Surrogate-model predictions

## 4H-SiC, Y interstitial with charge +3
surrogate r2SCAN results
activation energy for migration: 2.52 eV